Surrogate-model predictions

P63/mmc Hf(10-10) on I4/m Nb5Te4(110); estimated r²SCAN+rVV10; work of separation 2.06 J/m²
Cmce CoGe2(111) on Fm-3m La(100); estimated r²SCAN+rVV10; work of separation 2.94 J/m²
ZrSi2(001) [Cmcm] deposited on BaTiF6(01-12) [R-3m]; estimated r²SCAN+rVV10 (remark: this method failed a lab check: work of separation); work of separation 0.76 J/m²
film of Sr(001) on N-terminated ε-TaN-type TaN(11−21); estimated r²SCAN+rVV10 (remark: this method has passed no lab check, and failed one on pairs that react); work of separation 2.21 J/m²
Pnnm CrB4(101) on R-3m NaErS2(10-14); estimated r²SCAN+rVV10 (remark: this method failed a lab check: work of separation); work of separation 1.11 J/m²
KLaTe2(10-14) [R-3m] deposited on NaBr(100) [Fm-3m]; estimated r²SCAN+rVV10; work of separation 0.25 J/m²
Fm-3m Co2FeAl(110) on P-3m1 CaCd2Sb2(0001); estimated r²SCAN+rVV10 (remark: this method failed a lab check: work of separation); work of separation 1.73 J/m²
Pnma BaCu2S2(001) on F-43m BP(110); estimated r²SCAN+rVV10; work of separation 1.59 J/m²
NbIr(101) [P4/mmm] deposited on Tb(10-11) [P63/mmc]; estimated r²SCAN+rVV10; work of separation 3.33 J/m²
BaZrN2(001) [P4/nmm] deposited on CoAl2O4(100) [Fd-3m]; estimated r²SCAN+rVV10; work of separation 1.88 J/m²
Ta(100) [Im-3m] deposited on ZrGe2(001) [Cmcm]; estimated r²SCAN+rVV10; work of separation 3.48 J/m²
TiSb2(112) [I4/mcm] deposited on MnGa(001) [P4/mmm]; estimated r²SCAN+rVV10; work of separation 2.65 J/m²
V3B2(201) [P4/mbm] deposited on TiCoSb(110) [F-43m]; estimated r²SCAN+rVV10 (remark: this method failed a lab check: work of separation); work of separation 3.95 J/m²
HoAs(100) [Fm-3m] deposited on SrO(100) [Fm-3m]; estimated r²SCAN+rVV10 (remark: this method failed a lab check: work of separation); work of separation 0.68 J/m²
Pt2Ge3(100) [Pnma] deposited on Mo2N(001) [I41/amd]; estimated r²SCAN+rVV10; work of separation 2.75 J/m²
SrPd5(10-10) [P6/mmm] deposited on ZrTe2(0001) [P-3m1]; estimated r²SCAN+rVV10; work of separation 1.42 J/m²
film of Os(0001) on Ni2B(101); estimated r²SCAN+rVV10 (remark: this method has passed no lab check, and failed one on pairs that react); work of separation 5.16 J/m²
V(111) [Im-3m] deposited on HfSi2(001) [Cmcm]; estimated r²SCAN+rVV10; work of separation 4.18 J/m²
YPd3(111) [Pm-3m] deposited on TeO3(0001) [R-3c]; estimated r²SCAN+rVV10 (remark: this method failed a lab check: work of separation); work of separation 3.75 J/m²
ScB12(110) [Fm-3m] deposited on HfB2(10-11) [P6/mmm]; estimated r²SCAN+rVV10; work of separation 3.89 J/m²
Ti2AlN(0001) [P63/mmc] deposited on BaNbO3(110) [Pm-3m]; estimated r²SCAN+rVV10; work of separation 2.74 J/m²
SrHg(110) [Pm-3m] deposited on Ba3V2O8(01-12) [R-3m]; estimated r²SCAN+rVV10 (remark: this method failed a lab check: work of separation); work of separation 1.11 J/m²
Fm-3m HfO2(111) on Pbam Pb3O4(110); estimated r²SCAN+rVV10; work of separation 0.7 J/m²
CrB(111) [Cmcm] deposited on RhTe(10-11) [P63/mmc]; estimated r²SCAN+rVV10; work of separation 2.63 J/m²
Pm-3n W(110) on Pm-3m Cu3Au(110); estimated r²SCAN+rVV10; work of separation 4.39 J/m²
Mo2N(001) [I41/amd] deposited on SrO(100) [Fm-3m]; estimated r²SCAN+rVV10 (remark: this method failed a lab check: work of separation); work of separation 0.79 J/m²
AlSb(111)A [F-43m] deposited on SmSI(0001) [R-3m]; estimated r²SCAN+rVV10; work of separation 0.29 J/m²
Sb2Te(0001) [P-3m1] deposited on Ni(100) [Fm-3m]; estimated r²SCAN+rVV10; work of separation 2.03 J/m²
TlSbTe2(0001) [R-3m] deposited on MnO2(101) [P42/mnm]; estimated r²SCAN+rVV10; work of separation 0.61 J/m²
WN(0001) [P-6m2] deposited on MnTe(10-12) [P63/mmc]; estimated r²SCAN+rVV10 (remark: this method failed a lab check: work of separation); work of separation 2.3 J/m²
NbN(10-10) [P-6m2] deposited on MgAu(111) [Pm-3m]; estimated r²SCAN+rVV10; work of separation 1.68 J/m²
Bi12SiO20(100) [I23] deposited on ZrO2(001) [P42/nmc]; estimated r²SCAN+rVV10; work of separation 1.42 J/m²